Estimates from a network trained on simulations for real and hypothetical materials

When Sc2AlGe (P3m1) is calculated with ML-r2SCAN, the lowest plasmon frequency is 14.8 eV.
When SrMgRhCu (R3m) is calculated with ML-r2SCAN, the lowest plasmon frequency is 6.9 eV.
We ran ML-r2SCAN on NdCo2Ga3 (Cmcm) and found that its lowest plasmon frequency is 14.6 eV.
When Ti6Mn6Ga2Co13Ni (P-6) is calculated with ML-r2SCAN, the lowest plasmon frequency is 14.9 eV.
When Fe2Au6P3 (P-62m) is calculated with ML-r2SCAN, the lowest plasmon frequency is 15.7 eV.
When Y9Mg2Si3Ni (P3m1) is calculated with ML-r2SCAN, the lowest plasmon frequency is 12.9 eV.
We ran ML-r2SCAN on Al2IrPt (Pmc21) and found that its lowest plasmon frequency is 20.6 eV.
When ErCoAl (P-62m) is calculated with ML-r2SCAN, the lowest plasmon frequency is 15.4 eV.
We ran ML-r2SCAN on ScAg4Al2 (P-1) and found that its lowest plasmon frequency is 11.0 eV.
We ran ML-r2SCAN on Ba2Hf12Co3Au4 (C2/m) and found that its lowest plasmon frequency is 13.4 eV.
We ran ML-r2SCAN on MgZr3Ru2 (P4/mmm) and found that its lowest plasmon frequency is 13.1 eV.
When ScCo6Ge4Si2 (P6/mmm) is calculated with ML-r2SCAN, the lowest plasmon frequency is 20.1 eV.
When Zr4GaGeP2 (Pma2) is calculated with ML-r2SCAN, the lowest plasmon frequency is 18.0 eV.
When YInBi (I4/mmm) is calculated with ML-r2SCAN, the lowest plasmon frequency is 13.1 eV.
When Mg6InSi2 (Immm) is calculated with ML-r2SCAN, the lowest plasmon frequency is 12.8 eV.
When ScNb6In5 (R-3m) is calculated with ML-r2SCAN, the lowest plasmon frequency is 15.8 eV.
We ran ML-r2SCAN on ErCu4Al (P-6m2) and found that its lowest plasmon frequency is 13.5 eV.
When Co6Zn2N (P4/mmm) is calculated with ML-r2SCAN, the lowest plasmon frequency is 15.1 eV.
When NbAg4Bi3O12 (P4mm) is calculated with ML-r2SCAN, the lowest plasmon frequency is 3.6 eV.
When TiCr4WAu2 (F-43m) is calculated with ML-r2SCAN, the lowest plasmon frequency is 13.2 eV.
When MgNi6Sn (P-6m2) is calculated with ML-r2SCAN, the lowest plasmon frequency is 14.4 eV.
We ran ML-r2SCAN on Y9Sc6Zn25Cu5 (I4122) and found that its lowest plasmon frequency is 13.4 eV.
When Ca3Mg4In2 (C2/m) is calculated with ML-r2SCAN, the lowest plasmon frequency is 10.7 eV.
When Y2Ru5InGe2 (P4/mbm) is calculated with ML-r2SCAN, the lowest plasmon frequency is 17.4 eV.